Zn₂Al₂CsFrAs₄ (Pmma, no. 51) | ML-r2SCAN+rVV10 | energy separation between the two lowest conduction bands 0.3 eV
YGaCBrF (P21/c) | ML-r2SCAN+rVV10 | energy separation between the two lowest conduction bands 0.2 eV
Mg₂ZnRb₃F₉ (Pm, no. 6) | ML-r²SCAN | energy separation between the two lowest conduction bands 2.3 eV
Tl4PbS3 (P4/ncc) | ML-r2SCAN+rVV10 | energy separation between the two lowest conduction bands 0.4 eV
TlI₂F (Pnna, no. 52) | ML-r2SCAN+rVV10 | energy separation between the two lowest conduction bands 0.1 eV
In₃TlRb₂Br₁₂ (R3̄m, no. 166) | ML-r²SCAN | energy separation between the two lowest conduction bands 0.8 eV
AlCa₂SbSe₅ (Cmc2₁, no. 36) | ML-r2SCAN+rVV10 | energy separation between the two lowest conduction bands 0.1 eV
GaO₂H₂Cl (P2₁/m, no. 11) | ML-r2SCAN+rVV10 | energy separation between the two lowest conduction bands 2.2 eV